Machine-learning estimates, not calculations

Calculations on Mg on Si's site next to interstitial Cu in α-quartz SiO2 in P3221 with ML-predicted HSE06 yield a binding energy (positive if they attract) (Mg_Si(0) + Cu_i(+1) → Mg_Si–Cu_i(+1)) of 2.98 eV.
Calculations on sodium at the gallium position adjacent to titanium at the zinc position (Na(Ga)–Ti(Zn)) in InGaZnO₄ in P2/m (ordered alloy structure) with ML-HSE06 yield a binding energy (positive if they attract) (Na_Ga(0) + Ti_Zn(+2) → Na_Ga–Ti_Zn(+2)) of 0.34 eV.
Calculations on arsenic at the nitrogen position adjacent to a sodium interstitial (As(N)–Naᵢ) in AlN with ML-estimated HSE06 yield a binding energy (positive if they attract) (As_N(+3) + Na_i(+1) → As_N–Na_i(+4)) of -0.92 eV.
Calculations on chlorine at the oxygen position adjacent to magnesium at the zinc position (Cl(O)–Mg(Zn)) in ZnO with ML-estimated HSE06 yield a binding energy (positive if they attract) (Cl_O(+1) + Mg_Zn(0) → Cl_O–Mg_Zn(+1)) of -0.11 eV.
Calculations on La on Si's site next to Pd on Si's site in diamond cubic Si in Fd-3m with estimated HSE06 yield a binding energy (positive if they attract) (La_Si(+1) + Pd_Si(0) → La_Si–Pd_Si(+1)) of 1.59 eV.
With ML-predicted HSE06, we obtain for fluorine at the nitrogen position adjacent to selenium at the nitrogen position (F(N)–Se(N)) in h-BN a binding energy (positive if they attract) (between neutral defects) of 1.69 eV.
Calculations on strontium at the zirconium position adjacent to a zirconium-site vacancy (Sr(Zr)–V(Zr)) in monoclinic ZrO₂ in P2₁/c with ML-estimated HSE06 yield a binding energy (positive if they attract) (between neutral defects) of 1.67 eV.
Calculations on carbon at the silicon position adjacent to iodine at the silicon position (C(Si)–I(Si)) in zinc-blende Si₀.₅Ge₀.₅ (ordered alloy structure) with surrogate HSE06 yield a binding energy (positive if they attract) (C_Si(0) + I_Si(+1) → C_Si–I_Si(+1)) of 0.32 eV.